{"compound": "Y₂NiRh", "space_group": "Amm2, No. 38", "method": "ML-r²SCAN", "electron-phonon resistivity at 300 K [μΩ·cm]": 22.0}
{"compound": "Y5Te3", "space_group": "I-42d", "method": "ML-r2SCAN+rVV10", "G [GPa]": 31.5}
{"compound": "amorphous Al₀.₅₃Ti₀.₂₇Y₀.₂O₁.₆₄", "method": "ML-r2SCAN+rVV10", "remark": "a learned potential made the glass", "E_form [eV/atom]": -3.40}
{"compound": "a-SiO₂/a-HfO₂ interface with B–Ba oxide interlayer (cation ratio 50:50)", "method": "ML-r²SCAN", "remark": "a learned potential made the glass; this method failed a lab check; the HfO2 is largely crystalline", "Vth shift [V]": -0.969}
{"compound": "Na₁₀TlAgBr₄Cl₈", "space_group": "P-1, No. 2", "method": "ML-r2SCAN+rVV10", "electron band mass [mₑ]": 1.04}
{"compound": "amorphous Hf₀.₄₉Ti₀.₂₇Al₀.₂La₀.₀₄O₁.₈₈", "method": "ML-r2SCAN+rVV10", "remark": "a learned potential made the glass", "elastic modulus [GPa]": 139}
{"compound": "InAs/Al0.875Ga0.125Sb on In0.9375Ga0.0625P(001)", "method": "ML-HSE06 + spin-orbit coupling", "remark": "this method failed a lab check", "Ec(Al₀.₈₇₅Ga₀.₁₂₅Sb) - Ec(InAs) [eV]": 1.00}
{"compound": "Al₀.₈₇₅Ga₀.₁₂₅P₀.₆₈₇₅Sb₀.₃₁₂₅–InAs heterointerface grown on AlAs₀.₆₈₇₅P₀.₃₁₂₅(001)", "method": "ML-HSE06 + spin-orbit coupling", "remark": "this method failed a lab check", "Ec(InAs) - Ec(Al₀.₈₇₅Ga₀.₁₂₅P₀.₆₈₇₅Sb₀.₃₁₂₅) [eV]": -0.57}
{"compound": "Al₇HfN₈", "space_group": "Fm-3m, No. 225", "system": "interchange of one Al atom and one Hf atom, charge: 0", "method": "ML-r²SCAN", "antisite pair formation energy (nearby sites) [eV]": -1.13}
{"compound": "V₂B₃(010)/VRh₃(100) stack", "method": "ML-r2SCAN+rVV10", "remark": "this method failed a lab check", "work per unit area to separate the interface into two free surfaces [J/m^2]": 5.50}
{"compound": "(001) Sr₃Ge₂As₄ surface", "space_group": "C2/c, No. 15", "system": "from the bulk band edges", "method": "ML-HSE", "ionization energy [eV]": 4.28}
{"compound": "a-SiO₂/a-HfO₂ interface with Pd–Ta oxide interlayer (cation ratio 75:25)", "method": "ML-r²SCAN", "remark": "a learned potential made the glass; this method failed a lab check; the HfO2 is largely crystalline", "Vth shift [V]": -0.427}
{"compound": "TiN(100)/CsICl₂(01-12) Schottky contact", "method": "ML-r2SCAN+rVV10 with HSE06 band edges", "remark": "this method failed a lab check", "n-SBH [eV]": 1.20}
{"compound": "NbAs₂(20-1)/Li₂S(111) Schottky contact", "method": "ML-r2SCAN+rVV10 with HSE06 band edges", "remark": "this method failed a lab check", "n-SBH [eV]": 3.32}
{"compound": "CsScNpS₅", "space_group": "Cmcm, No. 63", "method": "ML-HSE", "predicted Eg [eV]": 1.83}
{"compound": "1L-WSSe (S side down)/TaC(100) interface", "method": "ML-r2SCAN+rVV10", "work of adhesion W_adh for rigid separation [J/m^2]": 0.67}
{"compound": "Sm3LuS6", "space_group": "Pnnm", "method": "ML-r²SCAN", "electron band mass [mₑ]": 0.49}
{"compound": "MgB₂/diamond(110) metal-semiconductor junction", "method": "ML-r²SCAN", "interfacial energy [J/m^2]": 3.98}
{"compound": "GaSe", "space_group": "P6₃/mmc, No. 194", "system": "substitutional bromine on the selenium site", "method": "ML-HSE", "remark": "further charges may be stable", "(+/0) CTL above the VBM [eV]": 1.31}
{"compound": "BaLaB₁₂", "space_group": "Pm, No. 6", "method": "ML-r²SCAN", "bare plasma frequency ωpl [eV]": 3.38}
{"compound": "film of Co(0001) on BaO-terminated BaSnO₃(001) (cubic perovskite structure)", "method": "ML-r2SCAN+rVV10 with HSE06 band edges", "n-SBH [eV]": -0.41}
{"compound": "Mg2HfO4", "space_group": "C2/m", "system": "Al on Hf's site, in the growth that favours it most", "method": "ML-r2SCAN with HSE06 band edges", "remark": "further charges may be stable", "formation energy for EF in the middle of the band gap [eV]": 1.16}
{"compound": "KAsO₃", "space_group": "Cc, No. 9", "method": "ML-r²SCAN", "total (electronic + ionic) dielectric constant": 6.27}
{"compound": "Ba₇SrMn₈O₂₄", "space_group": "C2/c, No. 15", "system": "neutral vacant manganese site, at the Mn-rich extreme", "method": "ML-r2SCAN+U", "formation enthalpy [eV]": 7.88}
{"compound": "1L-h-BN/TaS₂ interface", "method": "ML-r2SCAN+rVV10 with HSE06 band edges", "remark": "this method failed a lab check", "n-SBH [eV]": 3.99}
{"compound": "LaAl₀.₅Sc₀.₅O₃–KNbO₃ heterointerface grown on NaTa₀.₅Nb₀.₅O₃(001)", "method": "an ML model of a dielectric-dependent hybrid + spin-orbit coupling", "remark": "this method failed a lab check", "Ec(KNbO₃) - Ec(LaAl₀.₅Sc₀.₅O₃) [eV]": -3.54}
{"compound": "La₂ScGa₄Cu₃Sn₅C", "space_group": "P-4m2, No. 115", "method": "ML-r²SCAN", "bare plasma frequency ωpl [eV]": 3.23}
{"compound": "La₃Mg₂Zn₃As₃O₅", "space_group": "C2, No. 5", "method": "ML-r²SCAN", "optical dielectric constant": 7.60}
{"compound": "HfRh/ZnTe(110) metal-semiconductor junction", "method": "ML-r2SCAN with HSE06 band edges", "remark": "this method failed a lab check", "n-SBH [eV]": 0.86}
{"compound": "amorphous Al₀.₇₇Y₀.₁₈Si₀.₀₄Ti₀.₀₁O₁.₅₃", "method": "an ML model of a learned potential", "volumetric mass density [g cm⁻³]": 3.39}
{"compound": "Ba₂ZrO₄", "space_group": "I4/mmm, No. 139", "method": "ML-PBE0", "optical dielectric constant": 3.88}
{"compound": "amorphous La₀.₃₆Al₀.₃Zr₀.₂₃Sc₀.₁₁O₁.₆₁", "method": "ML-r2SCAN with HSE06's shift", "remark": "a learned potential made the glass; this method failed a lab check", "predicted optical band gap (Tauc) [eV]": 5.46}